ML estimates (not calculations).

1. P2_1/c La2Si2O7(011)/P6_3/mmc MoSe2(0001): ML-r²SCAN+rVV10 with HSE06 band edges valence offset (film less substrate) -0.56 eV
2. (111)-oriented orthorhombic Mg3As2O6 surface (Pbam): ML-DFT (r2SCAN) surface energy 0.71 J/m2